Surrogate-model predictions

hafnium(IV) oxide (HfO$_{2}$) in Pca2$_{1}$, vacancy–indium complex ($\mathrm{V_{O}}$–$\mathrm{In_{Hf}}$); ML-estimated HSE06; binding energy of the complex (Fermi level at the host's own trapped hole's level, positive means attraction) 0.49 eV
4H-carborundum in P6$_{3}$mc, tin–nitrogen complex ($\mathrm{Sn_{C}}$–$\mathrm{N_{C}}$); ML-HSE06; binding energy of the complex (($\mathrm{N_{C}}$-$\mathrm{Sn_{C}}$)$^{+}$ from $\mathrm{N_{C}}^{+}$ + $\mathrm{Sn_{C}}^{0}$, positive means attraction) 0.27 eV
hafnium zirconate (HfZrO$_{4}$) in Pc, sodium–aluminum complex ($\mathrm{Na_{Zr}}$–$\mathrm{Al_{Hf}}$), ordered mixed crystal; surrogate HSE06 (remark: shallow levels aren't counted); acceptor ionization energy (0/-) 1.12 eV
zinc-blende SiGe in F-43m, C on Ge's site next to a vacancy of Si, an ordered alloy; ML-predicted HSE06; binding energy of the complex (($\mathrm{C_{Ge}}$-$\mathrm{V_{Si}}$)$^{+}$ from $\mathrm{C_{Ge}}^{0}$ + $\mathrm{V_{Si}}^{+}$, positive means attraction) 0.19 eV
zinc-blende gallium monoarsenide in F$\bar{4}$3m, fluorine–phosphorus complex ($\mathrm{F_{i}}$–$\mathrm{P_{Ga}}$); estimated HSE06; binding energy of the complex (Fermi level at the valence band maximum, positive means attraction) 0.43 eV
CuAu-type GaInAs$_{2}$, iron–silver complex ($\mathrm{Fe_{Ga}}$–$\mathrm{Ag_{In}}$), ordered mixed crystal; ML-HSE06 (remark: shallow levels aren't counted); (-/2-) thermodynamic transition level above the valence band edge 0.54 eV
hexagonal gallium mononitride, silicon–beryllium complex ($\mathrm{Si_{N}}$–$\mathrm{Be_{Ga}}$); ML-HSE06; binding energy of the complex (($\mathrm{Be_{Ga}}$-$\mathrm{Si_{N}}$)$^{-}$ from $\mathrm{Be_{Ga}}^{-}$ + $\mathrm{Si_{N}}^{0}$, positive means attraction) 0.77 eV
disilicon dinitride oxide (Si$_{2}$N$_{2}$O) in Cmc2$_{1}$, phosphorus–indium complex ($\mathrm{P_{Si}}$–$\mathrm{In_{Si}}$); surrogate HSE06 (remark: shallow levels aren't counted); (0/2-) thermodynamic transition level above the valence band edge 5.27 eV
bixbyite yttrium sesquioxide in Ia$\bar{3}$, $\mathrm{B_{i}}$ diffusion, 3+ charge state; ML-r²SCAN; migration barrier 2.04 eV
h-boron nitride, titanium–magnesium complex ($\mathrm{Ti_{B}}$–$\mathrm{Mg_{B}}$); ML-estimated HSE06; binding energy of the complex (($\mathrm{Mg_{B}}$-$\mathrm{Ti_{B}}$)$^{2-}$ from $\mathrm{Mg_{B}}^{-}$ + $\mathrm{Ti_{B}}^{-}$, positive means attraction) -0.02 eV
rock-salt magnesium monoxide, iron–titanium complex ($\mathrm{Fe_{i}}$–$\mathrm{Ti_{Mg}}$); ML-predicted HSE06 (remark: shallow levels aren't counted); (3+/2+) thermodynamic transition level above the valence band edge 2.4 eV
diamond cubic elemental silicon in Fd$\bar{3}$m, antimony–silver complex ($\mathrm{Sb_{Si}}$–$\mathrm{Ag_{Si}}$); ML-estimated HSE06; binding energy of the complex (Fermi level at the conduction band minimum, positive means attraction) 1.09 eV
bixbyite diindium trioxide, oxygen–chromium complex ($\mathrm{O_{i}}$–$\mathrm{Cr_{i}}$); ML-estimated HSE06 (remark: shallow levels aren't counted); (3+/+) thermodynamic transition level below the conduction band edge 1.51 eV
C in Fd-3m, interstitial Be next to interstitial Li; ML-estimated HSE06; binding energy of the complex (($\mathrm{Be_{i}}$-$\mathrm{Li_{i}}$)$^{-}$ from $\mathrm{Be_{i}}^{0}$ + $\mathrm{Li_{i}}^{-}$, positive means attraction) 1.82 eV
diamond-cubic germanium, manganese–silicon complex ($\mathrm{Mn_{i}}$–$\mathrm{Si_{Ge}}$); estimated HSE06; binding energy of the complex (($\mathrm{Si_{Ge}}$-$\mathrm{Mn_{i}}$)$^{2+}$ from $\mathrm{Si_{Ge}}^{0}$ + $\mathrm{Mn_{i}}^{2+}$, positive means attraction) 0.04 eV
rutile germanium(IV) oxide, zirconium–phosphorus complex ($\mathrm{Zr_{Ge}}$–$\mathrm{P_{O}}$); estimated HSE06 (remark: shallow levels aren't counted); (3+/+) thermodynamic transition level above the valence band edge 1.39 eV
rock-salt titanium(IV) carbide in Fm$\bar{3}$m, hafnium–vacancy pair moving on the titanium sublattice; estimated r²SCAN; migration barrier 5.2 eV
β-Si3N4 in P63/m, P on Si's site next to interstitial Fe; ML-estimated HSE06; binding energy of the complex (($\mathrm{P_{Si}}$-$\mathrm{Fe_{i}}$)$^{3-}$ from $\mathrm{P_{Si}}^{3-}$ + $\mathrm{Fe_{i}}^{0}$, positive means attraction) 1.88 eV
wurtzite beryllium monoxide, nitrogen–iron complex ($\mathrm{N_{i}}$–$\mathrm{Fe_{Be}}$); ML-HSE06; binding energy of the complex (($\mathrm{Fe_{Be}}$-$\mathrm{N_{i}}$)$^{2+}$ from $\mathrm{Fe_{Be}}^{+}$ + $\mathrm{N_{i}}^{+}$, positive means attraction) -0.46 eV
quartz (silicon(IV) oxide) in P3$_{2}$21, germanium–beryllium complex ($\mathrm{Ge_{Si}}$–$\mathrm{Be_{Si}}$); ML-HSE06; binding energy of the complex (Fermi level at the conduction band minimum, positive means attraction) -0.44 eV
monoclinic zirconium(IV) oxide in P2$_{1}$/c, sulfur–boron complex ($\mathrm{S_{O}}$–$\mathrm{B_{Zr}}$); ML-HSE06 (remark: shallow levels aren't counted); (5+/3+) thermodynamic transition level above the valence band edge 1.13 eV
α-aluminum(III) oxide in R$\bar{3}$c, iron–arsenic complex ($\mathrm{Fe_{Al}}$–$\mathrm{As_{O}}$); ML-HSE06; binding energy of the complex (($\mathrm{As_{O}}$-$\mathrm{Fe_{Al}}$)$^{0}$ from $\mathrm{As_{O}}^{0}$ + $\mathrm{Fe_{Al}}^{0}$, positive means attraction) 1.25 eV
wurtzite ZnO in P63mc, F on O's site next to P on O's site; ML-estimated HSE06; binding energy of the complex (neutral defects, positive means attraction) 1.66 eV
2H-tungsten(IV) sulfide, indium–silver complex ($\mathrm{In_{W}}$–$\mathrm{Ag_{W}}$); ML-HSE06; binding energy of the complex (($\mathrm{Ag_{W}}$-$\mathrm{In_{W}}$)$^{3-}$ from $\mathrm{Ag_{W}}^{-}$ + $\mathrm{In_{W}}^{2-}$, positive means attraction) -0.39 eV
LiTaO3 in R3c, Mn migration by the interstitial mechanism, rhombohedral, charge +3; surrogate r²SCAN; migration barrier 1.82 eV
2H-tungsten(IV) selenide, complex formed by the vanadium interstitial and beryllium replacing tungsten; ML-HSE06; binding energy of the complex (($\mathrm{Be_{W}}$-$\mathrm{vanadium_{i}}$)$^{2-}$ from $\mathrm{Be_{W}}^{3-}$ + $\mathrm{vanadium_{i}}^{+}$, positive means attraction) 2.9 eV
rutile titanium(IV) oxide in P4$_{2}$/mnm, $\mathrm{Au_{i}}$ diffusion, 2+ charge state; ML-estimated r²SCAN; migration barrier 0.91 eV
β-gallium sesquioxide in C2/m, manganese–nitrogen complex ($\mathrm{Mn_{i}}$–$\mathrm{N_{O}}$); ML-estimated HSE06; binding energy of the complex (($\mathrm{N_{O}}$-$\mathrm{Mn_{i}}$)$^{4+}$ from $\mathrm{N_{O}}^{+}$ + $\mathrm{Mn_{i}}^{3+}$, positive means attraction) -0.34 eV
rhombohedral perovskite lanthanum aluminium oxide, nitrogen–molybdenum complex ($\mathrm{N_{O}}$–$\mathrm{Mo_{La}}$); ML-HSE06 (remark: shallow levels aren't counted); (6+/4+) thermodynamic transition level below the conduction band edge 4.47 eV
ceria (CeO<sub>2</sub>) in Fm-3m, C-for-O substitution complexed with a Mn-for-Ce substitution; ML-predicted HSE06 (remark: shallow levels aren't counted); (2-/3-) thermodynamic transition level below the conduction band edge 0.36 eV
wurtzite aluminium nitride in P6$_{3}$mc, tin–carbon complex ($\mathrm{Sn_{Al}}$–$\mathrm{C_{N}}$); ML-estimated HSE06; binding energy of the complex (($\mathrm{C_{N}}$-$\mathrm{Sn_{Al}}$)$^{4+}$ from $\mathrm{C_{N}}^{3+}$ + $\mathrm{Sn_{Al}}^{+}$, positive means attraction) -0.3 eV
zinc-blende GaSb in F-43m, C on Sb's site next to a vacancy of Ga; surrogate HSE06; binding energy of the complex (($\mathrm{C_{Sb}}$-$\mathrm{V_{Ga}}$)$^{3-}$ from $\mathrm{C_{Sb}}^{-}$ + $\mathrm{V_{Ga}}^{2-}$, positive means attraction) -0.37 eV